Ba5As4 (Cmce) by ML-r²SCAN + spin-orbit coupling -> energy separation of the spin-split conduction bands 0.0 meV